Please note that all values here are machine-learned estimates of the indicated method's results, not actual calculations or measurements. Some random noise has been added.

What does ML-estimated r2SCAN give for the bulk-to-interface segregation energy of the Ga-on-Ge substitution at the boundary between Ge(001) and a film of MoSi2 (remark: an idealized interface)? -0.4 eV.
The ML-estimated HSE06 number for the binding energy (separated minus paired, all defects neutral) of a pair of adjacent defects in monolayer MoTe2 comprising Mg on the Te sublattice and a single Zn adatom is 1.6 eV.
In ML-estimated HSE06, the complex binding energy (sum of the two neutral formation energies minus that of the neutral pair) associated with the defect formed when a vacant S site captures a single F adatom in monolayer MoS2 is 4.23 eV.
In the case of As substituting for Si in the interfacial region of Cu3Se2/Si(110) (remark: an idealized interface), the interface segregation energy (referenced to the dopant inside the semiconductor, negative if the best interface site attracts it) from ML-estimated r2SCAN is about -0.5 eV.
The segregation energy (final minus initial energy as the dopant leaves the semiconductor interior for the best interface site) that ML-estimated r2SCAN assigns to As on the Ge sublattice at the buried interface of Yb3Ge5-covered Ge(111) (remark: an idealized interface) is about -1.2 eV.
For Ag(001) bonded to ζ-Fe2N-type Mo2C(111) with S impurities at 7.1e14 cm⁻² in between (remark: this method has passed no lab check, and failed one on pairs that react), the film-substrate work of separation (including relaxation, with the impurity remaining on the surface where it is more stable) expected from ML-estimated r2SCAN+rVV10 is 1.14 J/m².
Using ML-estimated r2SCAN, we find that the interface segregation energy for Be on a host lattice site in the interfacial region of Yb/Ge(110) (remark: an idealized interface) is -1.4 eV.
Checked the ML-estimated r2SCAN separation energy per unit area (after relaxation, impurity kept on the side that minimizes the energy) for the Al3Sc(111)/delafossite-type PtCoO2(01-12) interface after the addition of an amount of H equivalent to 0.88 ML (remark: not checked against measurements) and got 1.8 J/m².
The ML-estimated r2SCAN result for the interface segregation energy (referenced to the dopant inside the semiconductor, negative if the best interface site attracts it) of the NiGe/Si(110) interface with a single Hf interstitial (remark: an idealized interface) is -2.69 eV.
In the ML-estimated HSE06 description of Pd occupying one Ge site with Nb occupying one Ge site as its nearest neighbour in SiGe, ordered as zinc blende (the real alloy is random), the pair stabilization energy (energy saved by combining two neutral defects into a neutral complex) is 1.7 eV.
The ML-estimated HSE06 number for the defect-defect binding energy of germanium with the Ag interstitial sitting right next to the Ga_Ge substitutional defect (remark: all defects neutral) is 1.0 eV.
Modelling Pb(001) deposited over an amount of S equivalent to 1 ML on X2 oxyorthosilicate-type Y2SiO5(001) (remark: not checked against measurements) with ML-estimated r2SCAN, one finds that the relaxed adhesion energy (work per area to split the interface, minimized over which surface keeps the impurity) is 0.5 J/m2.
In the case of one N atom in an interstitial position paired with vanadium on the Ge sublattice at nearest-neighbour distance in SiGe, ordered as zinc blende (the real alloy is random), the complex binding energy (sum of the two neutral formation energies minus that of the neutral pair) from ML-estimated HSE06 is 2.5 eV.
